Estimated by a model fitted to DFT

Ta(110) [Im-3m] with a LaSe(100) [Fm-3m] overlayer by estimated r2SCAN+rVV10 => interfacial work of separation 2.01 J/m^2
VTc(110) [Pm-3m] with a Sn(110) [I41/amd] overlayer by estimated r2SCAN+rVV10 => interfacial work of separation 3.2 J/m^2
SrMg(100) [Pm-3m] with an In(101) [I4/mmm] overlayer by estimated r2SCAN+rVV10 => interfacial work of separation 1.48 J/m^2
I4/mmm ZrAl3(001) on I4/mcm Hf2Si(211) by estimated r2SCAN+rVV10 => interfacial work of separation 3.06 J/m^2
P63/mmc Ti2AlC(0001) on Fm-3m LiCl(100) by estimated r2SCAN+rVV10 (remark: this method failed a lab check: work of separation) => interfacial work of separation 0.76 J/m^2
FeAs2(010) [Pnnm] with a Si3Ge(110) [P-4m2] [diamond structure (100)] overlayer by estimated r2SCAN+rVV10 => interfacial work of separation 2.2 J/m^2
F-43m InAs(111)A on F-43m GaSb(111)A by estimated r2SCAN+rVV10 => interfacial work of separation 1.53 J/m^2
R-3m B6As(01-12) on R-3m LiRhO2(0001) by estimated r2SCAN+rVV10 => interfacial work of separation 1.91 J/m^2